Estimates, from a fitted model

Columns: ML-estimated elastic modulus [GPa]; ML-estimated Debye temperature [kelvins]; ML-estimated average volume per atom [Å³/atom]; ML-estimated melting point T_m [kelvins]
CeScAu | 65, 178, 25.1, 1400
Hf0.53Ta0.47C0.94 | 503, 571, 11.67, 4000